Estimates, from a fitted model

# ML-estimated thermal conductivity λ [W/m·K]; ML-estimated formation enthalpy [eV/at.]; ML-estimated highest Raman-active frequency [cm⁻¹]
BaIn2SiS6: 0.77 -1.19 544
Sn3.9Cd0.1P2.65 [R-3m]: 16 -0.13 247
TlLaS2: 1.2 -1.71 238
BiOSb: 1.5 -0.69 373
Cd0.6Mn0.4Te: 1.5 -0.50 180
SnFPbBiS3: 0.59 -0.86 354
GaNiO2: 51 -1.60 669
ScZn4P2: 4.7 -0.53 338
EuCuSn: 3.9 -0.57 172
YAgBi2: 28 -0.55 140
KIn3S5 [Pbam]: 1.5 -0.93 345
PtBr2 (platinous bromide): 3.8 -0.32 252
Ba2MnO4: 1.7 -2.68 636
Ca0.97Ti0.52Si1.35Ge0.15O5: 2.3 -3.21 1045
Sc0.75Yb1.25Si2O7: 4.2 -3.51 1070
Ga2GeS: 4.0 -0.43 326